Machine-learning estimates for known or invented materials (not simulated directly):

According to ML-r2SCAN shifted to the HSE06 gap, RbF in Fm-3m has a long-wavelength index of refraction of 1.422.
At the ML-r2SCAN + SOC level, the lutetium silver selenide LuAgSe2 in P-3m1 shows a spin splitting ΔEVB of 0.00 meV.
At the ML-DFT-r2SCAN level, Ca2As2O7 (calcium pyroarsenate) in C2/m shows a speed of longitudinal sound waves of 6.36 km s⁻¹.
According to ML-DFT-HSE06, Ag2LiAsSe4 in I-42m has an atomic volume of 26.3 Å³ per atom.
At the ML-r2SCAN+rVV10 level, Nb3GaSn3SbSe16 in Fmm2 shows a heat of formation with spin-orbit effects included of -0.60 eV atom⁻¹.
At the ML-DFT-r2SCAN level, the chromium molybdenum nitride CrMo2N6 in I4/mcm shows a largest local moment of 1.17 Bohr magnetons.
At the ML-r2SCAN+rVV10 level, C3H5CdVO2S in P212121 shows a valence-band separation Ev1 − Ev2 of 0.000 eV.
At the ML-r2SCAN and r2SCAN+rVV10 level, the potassium thulium zinc selenide KTmZnSe3 in Cmcm shows an electronic contribution to the polarizability of 21.7 Å³ per formula unit.
At the ML-DFT-HSE06 level, BaTi2O5 (barium dititanate) in C2 shows an estimated minimum direct energy gap of 3.94 eV.
At the ML-r2SCAN+rVV10 level, Zr2ZnSiBi3 in P-4m2 shows a Young's modulus of 117 GPa.
At the ML-DFT-r2SCAN level, the Gd-Mn-Bi compound GdMnBi2 in P4/nmm shows a reflectance at 450 nm of 49.9 %.
At the ML-DFT-r2SCAN level, Cu2AlBTe4 in I-4 shows a F_vib including zero-point energy at 50 K of 34.8 meV/atom.
At the ML-DFT-r2SCAN level, the Ti-Nb-Zn-Pt compound Ti2NbZn21Pt36 in R-3m shows an atomic volume of 14.8 Å³ per atom.
At the ML-DFT-r2SCAN level, Na2HgSiO4 in Pmn21 shows an effective mass of the hole polaron of 11.6 m_0.
At the ML-DFT-r2SCAN level, the strontium gallium sulfide SrGa4S7 in Cmc21 shows an elastic tensor component C12 of 21 GPa.
According to ML-r2SCAN+rVV10, amorphous germanium-tellurium-selenium (40 at.% Ge, 7 at.% Te and 53 at.% Se) (remark: a learned potential made the glass) has an average coordination number Z of 2.8.